# Values estimated by a neural network for known or invented materials (not first-principles results)

We ran ML-r²SCAN+rVV10 on cubic MgAl2O4(100) deposited on cubic TiN(100) (remark: this method failed a lab check) and found that its work of separation is 2.0 J/m².

We ran ML-HSE06 + spin-orbit coupling on Al0.375Ga0.625As0.4375P0.5625/In0.3125Al0.6875As on InP(001) (remark: this method failed a lab check) and found that its electron barrier from the first layer into the second is 0.3 eV.

We ran ML-r²SCAN with HSE06's shift on amorphous Nb47Te42Sn11 oxide (remark: a learned potential made the glass; this method failed a lab check) and found that its predicted Tauc gap is 3.7 eV.

When BaZn3Al2 (Cmcm) is calculated with ML-r²SCAN+rVV10, the bulk modulus is 59 GPa.